Estimates, from a fitted model

Columns: ML-estimated band-gap energy [electron-volts]; ML-estimated total thermal conductivity [W/(cm K)]
CeCuSrTe₃ (space group Cmcm, No. 63): 1.26, 0.011
LiMgCd₂S₄ (space group I-42m, No. 121): 3.35, 0.044
Ba₀.₂Sr₁.₈Ge: 0.84, 0.0072
KAlSnS₄: 2.92, 0.013
La9.8Tb0.2S14O: 2.76, 0.013
SrCaGa₄O₈: 4.82, 0.036
Si0.046Ge0.8505As0.0945Sn0.009: 0.73, 0.043
AgAl₅Te₈: 1.92, 0.016
InAsO₄: 4.04, 0.11
In₁.₉₉Sn₀.₀₁O₃: 3.32, 0.11
Sr2GaReO6: 0.87, 0.032
Cd₀.₅Zn₀.₅S₀.₂Se₀.₈: 2.22, 0.029
RbVS₂: 1.09, 0.020
LiZnBO₁₁N₂: 4.39, 0.016
W₀.₄Zn₂Mo₀.₆SeO₇ (space group P2₁, No. 4): 4.10, 0.014
Rb₂Sb: 0.62, 0.0069
Cs₃Bi₀.₇₂Sb₁.₂₈Cl₉: 2.81, 0.0032
La₄CdS₇: 2.43, 0.012
SrTa₀.₀₈Nb₁.₉₂Bi₂O₉: 3.67, 0.013
NiHg3(SeCl2)2: 2.04, 0.0053
K₃Zr₂Cu₃O₀.₈S₆.₂: 1.80, 0.011
V₂CdMo₃H₂O₁₆: 2.81, 0.018
TlBi₂S₄Br (space group C2/m, No. 12): 1.27, 0.0056
K2.4Na0.6TmV2O8 (space group P-3m1): 3.60, 0.021